crystal & symmetry & system & method & result \\
\hline
Na4Hf6VN11 & P-1 & - & ML-r²SCAN & mean lattice thermal conductivity with one isotope of each element at 300 K by the Boltzmann equation in r2SCAN 4.6 W/(m K) \\
Mn1 O5 S1 & C2/c & T = 300 K & ML-r2SCAN+U & isotopically pure lattice thermal conductivity 7.1 W/(m K) \\
B12 O32 Pb5 Re2 S1 & Amm2 & T = 300 K & ML-r²SCAN & isotopically pure lattice thermal conductivity 1.54 W/(m K) \\
ordered WTe$_{0.5}$Se$_{1.5}$ & P3m1 & - & ML-r2SCAN+rVV10 & mean lattice thermal conductivity with one isotope of each element at 300 K by the Boltzmann equation in r2SCAN 30.3 W/(m K) \\
SrCaW2N4 & R3m & temperature: 300 & ML-r²SCAN & mean lattice thermal conductivity with one isotope of each element at 300 K by the Boltzmann equation in r2SCAN 27.2 W/(m K) \\
HgCd2Te3 & Cc & at 300 K & ML-r2SCAN+rVV10 & isotopically pure lattice thermal conductivity 0.84 W/(m K) \\
Ba4 Ca1 Hf3 O21 Zr5 & P$\bar{1}$ & T = 300 K & ML-r²SCAN & isotopically pure lattice thermal conductivity 2.62 W/(m K) \\
Be1 Mg1 O3 Zn1 & P6$_{3}$22 & - & ML-r²SCAN & mean lattice thermal conductivity with one isotope of each element at 300 K by the Boltzmann equation in r2SCAN 17.1 W/(m K) \\
ceria & Fm$\bar{3}$m & T = 300 K & ML-r²SCAN & isotopically pure lattice thermal conductivity 14.5 W/(m K) \\
P3 Rb1 Zn4 & P4/mmm & - & ML-r2SCAN+rVV10 & mean lattice thermal conductivity with one isotope of each element at 300 K by the Boltzmann equation in r2SCAN 2.40 W/(m K) \\
C2 Cr1 Zn1 & Pna2$_{1}$ & T = 300 K & ML-r²SCAN & isotopically pure lattice thermal conductivity 28.1 W/(m K) \\
S4 Sn1 Sr3 & Pmmm & T = 300 K & ML-r2SCAN+rVV10 & isotopically pure lattice thermal conductivity 3.05 W/(m K) \\
CaZnSe2 & Pmn21 & temperature: 300 & ML-r2SCAN+rVV10 & mean lattice thermal conductivity with one isotope of each element at 300 K by the Boltzmann equation in r2SCAN 3.03 W/(m K) \\
YInTeSe & R3m & at 300 K & ML-r2SCAN+rVV10 & isotopically pure lattice thermal conductivity 1.03 W/(m K) \\
lithium aluminate & F$\bar{4}$3m & - & ML-r²SCAN & mean lattice thermal conductivity with one isotope of each element at 300 K by the Boltzmann equation in r2SCAN 49 W/(m K) \\
Ge3 Mo1 N6 & Cmc2$_{1}$ & - & ML-r²SCAN & mean lattice thermal conductivity with one isotope of each element at 300 K by the Boltzmann equation in r2SCAN 17.4 W/(m K) \\
Pb1 Se4 Sn3 & Pm & T = 300 K & ML-r2SCAN+rVV10 & isotopically pure lattice thermal conductivity 1.25 W/(m K) \\
As4 Ga12 P7 Sb1 & Cm & T = 300 K & ML-r2SCAN+rVV10 & isotopically pure lattice thermal conductivity 29.0 W/(m K) \\
Fr6BaNp3PbO15 & P1 & at 300 K & ML-r²SCAN & isotopically pure lattice thermal conductivity 1.03 W/(m K) \\
Ba2 Cu2 Pa1 Se5 & C2/m & - & ML-r²SCAN & mean lattice thermal conductivity with one isotope of each element at 300 K by the Boltzmann equation in r2SCAN 1.68 W/(m K) \\
MgGa2SnP4 & I-4 & temperature: 300 & ML-r²SCAN & mean lattice thermal conductivity with one isotope of each element at 300 K by the Boltzmann equation in r2SCAN 30.6 W/(m K) \\
Fe1 Mn1 O6 Sb1 & P4$_{2}$nm & T = 300 K & ML-r2SCAN+U & isotopically pure lattice thermal conductivity 24.0 W/(m K) \\
C$_{5}$H$_{9}$N$_{2}$O$_{8}$Tb & P$\bar{1}$ & - & ML-r²SCAN & mean lattice thermal conductivity with one isotope of each element at 300 K by the Boltzmann equation in r2SCAN 1.38 W/(m K) \\
As9 Na2 Sb2 Si1 Zn2 & P1 & T = 300 K & ML-r²SCAN & isotopically pure lattice thermal conductivity 0.86 W/(m K) \\
Bi2HgSe4 & R-3m & at 300 K & ML-r2SCAN+rVV10 & isotopically pure lattice thermal conductivity 1.19 W/(m K) \\
Pa2GeO6 & Cc & at 300 K & ML-r²SCAN & isotopically pure lattice thermal conductivity 3.11 W/(m K) \\
Ba3Co2WO9 & P1 & at 300 K & ML-r2SCAN+U & isotopically pure lattice thermal conductivity 2.93 W/(m K) \\
Ga2 La1 O6 Y1 & C2/m & temperature: 300 & ML-r²SCAN & mean lattice thermal conductivity with one isotope of each element at 300 K by the Boltzmann equation in r2SCAN 4.9 W/(m K) \\
B1 Bi1 Ga2 O6 & C2/c & T = 300 K & ML-r²SCAN & isotopically pure lattice thermal conductivity 2.67 W/(m K) \\
Rb3ThTl3SnS7 & P-1 & - & ML-r2SCAN+rVV10 & mean lattice thermal conductivity with one isotope of each element at 300 K by the Boltzmann equation in r2SCAN 0.45 W/(m K) \\
Hg1 S3 Zn2 & Imm2 & temperature: 300 & ML-r²SCAN & mean lattice thermal conductivity with one isotope of each element at 300 K by the Boltzmann equation in r2SCAN 3.3 W/(m K) \\
In1 P1 Se2 Zn2 & R3m & temperature: 300 & ML-r2SCAN+rVV10 & mean lattice thermal conductivity with one isotope of each element at 300 K by the Boltzmann equation in r2SCAN 14.6 W/(m K) \\